About these data: all values are estimated by a machine-learned model of the named method and are neither calculated nor measured. Some random noise has been added.

Entry for the Ta–C complex (Ta$_{\mathrm{Ga}}$–C$_{\mathrm{Sb}}$) in GaSb-I: ML-HSE06 binding energy (positive if they attract) (between neutral defects) = about 1.7 eV.
Next is a cluster of three N substituted next to a vacancy in germanium with the aluminum interstitial attached (remark: all defects neutral), where ML-HSE06 puts the binding energy of the added interstitial at 4.1 eV.
[ML-HSE06] The association energy (neutral pair from neutral constituents, > 0 is attractive) for a N interstitial defect paired with a Bi substitutional on O in hexagonal La2O3 is 0.6 eV.
For the binding energy (positive = bound) for neutral pair from neutral constituents of C on O's site next to interstitial Cl in β-Ga2O3 (C2/m), ML-HSE06 yields 0.7 eV.
The ML-r²SCAN value of the interfacial work of separation (both surfaces relaxed, impurity retained by the one that binds it more strongly) for an interface holding phosphorus at 10.7 atoms per nm² between V(110) and LiTaO₃(101̄0) (remark: not checked against measurements) is about 0.1 J/m^2.
Our ML-HSE06 estimate of the binding energy (positive if they attract) (between neutral defects) for the Li_Cu-Liᵢ complex in cuprite (Cu₂O) is 1.5 eV.
At the ML-HSE06 level, the E_bind (> 0 is attractive) for neutral defects for Br on Ge's site next to interstitial Hf in zinc-blende SiGe (F-43m, an ordered alloy) is about 2.3 eV.
The ML-HSE06 value of the complex binding energy (neutral defects, positive means attraction) for the (Cl(i)–Pd(La)) defect complex in rhombohedral LAO (R-3c, No. 167) is 3.4 eV.
If ML-r²SCAN is used for one fluorine atom in an interstitial position at the interface of YIn on Si(111) (remark: an idealized interface), the resulting dopant segregation energy (best interface site relative to the semiconductor interior, negative if the interface is preferred) is -3.6 eV.
The ML-HSE06 result for the binding energy (positive if they attract) (between neutral defects) of a vacancy–Pd defect pair (V_O–Pdᵢ) in cubic scandium(III) oxide is about 3.26 eV.
As for the vacancy-dopant cluster N3V in Si-I with interstitial lithium attached (remark: all defects neutral), the interstitial-to-cluster binding energy with ML-HSE06 comes out at 2.1 eV.
The entry for a Ni–Pt defect pair (Ni_B–Pt_i) in h-BN records the ML-HSE06 E_bind (neutral defects, energy released on pairing) as about 1.64 eV.
In the ML-r²SCAN description of the Cr(110)/rock salt-structured TaN(001) interface after the addition of titanium at 5.2 atoms per nm² (remark: not checked against measurements), the relaxed separation work is 2.8 J/m^2.
Next is the As_{O}-Sc_{Ge} complex in α-quartz GeO₂, where ML-HSE06 puts the binding energy Eb for neutral defects (positive if bound) at 1.8 eV.
Entry for Mn on Si's site next to interstitial Na in zinc-blende SiGe (F-43m, an ordered alloy): ML-HSE06 binding energy (positive if they attract) (between neutral defects) = 1.5 eV.
